Approximate values from a learned model for possibly hypothetical materials (not first-principles results)

Task: estimate the ML-DFT-HSE06 result for N on O's site in CaSiO3 [P21/c] (remark: further charges may be stable).
Answer: transition level ε(+1/0) measured from the VBM 1.28 eV

Task: estimate the ML-r2SCAN+rVV10 with HSE06 band edges result for a barium-on-rubidium substitution in hexagonal K3RbB4S12 [P63/m, hexagonal] (remark: further charges may be stable).
Answer: transition level ε(+1/0) measured from the VBM 2.53 eV

Q: What does ML-DFT-HSE06 give for a niobium-on-zirconium substitution in monoclinic zirconium titanium oxide (ZrTiO4) [P2/c, monoclinic] (remark: further charges may be stable)?
A: The transition level ε(+1/0) measured from the VBM is 3.43 eV.

Q: What does ML-r2SCAN with HSE06 band edges give for Zr on La's site in La2S3 [Pnma] (remark: further charges may be stable)?
A: The transition level ε(+1/0) measured from the VBM is 1.57 eV.

Q: What does ML-DFT-HSE06 give for a sulfur-on-arsenic substitution in hexagonal indium arsenide (InAs) [P63mc, hexagonal] (remark: further charges may be stable)?
A: The transition level ε(+1/0) measured from the VBM is 0.45 eV.

Task: estimate the ML-r2SCAN+rVV10 with HSE06 band edges result for interstitial hydrogen in monoclinic K3BAs2 [C2/c, monoclinic] (remark: further charges may be stable).
Answer: transition level ε(+1/0) measured from the VBM 0.55 eV

Task: estimate the ML-DD-RSH-CAM result for an oxygen vacancy defect in orthorhombic strontium yttrium oxide (SrY2O4) [Cmcm, orthorhombic] (remark: further charges may be stable).
Answer: transition level ε(+1/0) measured from the VBM 5.45 eV

Q: What does ML-r2SCAN with HSE06 band edges give for a silicon-on-aluminum substitution in orthorhombic barium aluminum fluoride (Ba3Al2F12) [Pnnm, orthorhombic] (remark: further charges may be stable)?
A: The transition level ε(+1/0) measured from the VBM is 7.39 eV.